Estimates, from a fitted model

# ML-estimated formation energy [eV atom⁻¹]; ML-estimated volume per atom [Å³]; ML-estimated total thermal conductivity [W/(m K)]; ML-estimated Debye temperature [K]; ML-estimated Young modulus [GPa]
V4Na2O11, -2.39 12.3 3.02 427 79
Rh0.5695Fe0.1005S2, -0.49 17.0 5.9 388 140
Ti2Ge (I4/mmm, No. 139), -0.64 16.2 20.4 478 210
LaSeCl, -2.50 26 1.45 261 76
CsCH2, -0.17 20 1.74 154 14
Pt16Se7, -0.13 17.2 12.3 223 120
YbSn2 (P6/mmm), -0.60 26 18.7 203 75
RbBrO4, -0.50 18.1 1.49 195 20
TlIrF6, -1.76 15.4 1.26 163 27
KBr0.14Cl0.86, -2.24 32 3.52 219 23
Cs2CeAgI6, -1.51 45 0.374 106 17
Te0.21Se0.79, -0.01 28 1.23 157 33
Cs6Ti2O7, -2.41 24 0.82 185 32
Y2Hf (P6_3/mmc, No. 194), -0.05 29 11.8 227 73
Co0.25Ni0.75S0.89, -0.50 14.4 8.2 376 120
BiF3Pb2S2, -1.51 20 0.84 200 59
VS12, -0.22 24 1.87 190 18
Ag3As, 0.03 17.7 20.9 195 65
PIn2, -0.19 24 16.0 213 62
MnCd, -0.01 18.1 25.7 241 78
Sn4Ni9 (P2_1/c, No. 14), -0.23 13.5 24.4 322 150
MnGe3, -0.05 16.0 9.8 367 140
IrSe3, -0.40 19.7 4.75 277 150
MnCo2, -0.12 12.1 56 431 190
TiInPt2, -0.69 16.4 8.3 211 110
NdCo4F8, -2.62 12.5 1.87 376 90
CsFe(SeO4)2, -1.23 16.3 2.30 272 49
Eu3Al2ZnH14, -0.41 11.0 3.27 380 71
AlF4, -3.28 11.0 10.1 542 100
InCl3, -1.40 27 1.69 166 20
MnGe2, -0.07 15.0 10.6 390 150
Gd2Re2O7, -2.67 12.5 3.53 433 210